ML-r²SCAN predicts that ZnNi3As4Pd3Pt [No. 11] has a width of hyperbolic range of 0.000 eV.

ML-r²SCAN predicts that Sr2SnCu2 [C2/m] has a width of hyperbolic range of 0.000 eV.

ML-r²SCAN gives Ca9Al14Ga7Cu2Pd29 [No. 166] a width of hyperbolic range of 0.000 eV.

ML-r²SCAN gives Ba2Ca3Rh2 [No. 12] a width of hyperbolic range of 0.000 eV.

ML-r²SCAN predicts that Sr4Pt3I [No. 25] has a width of hyperbolic range of 0.066 eV.

ML-r²SCAN gives Ag5HgAsO6 [No. 38] a width of hyperbolic range of 0.001 eV.

ML-r²SCAN predicts that VWNi6 [No. 25] has a width of hyperbolic range of 0.000 eV.

ML-r²SCAN predicts that Ca3Ni2Rh2As4 [No. 164] has a width of hyperbolic range of 0.323 eV.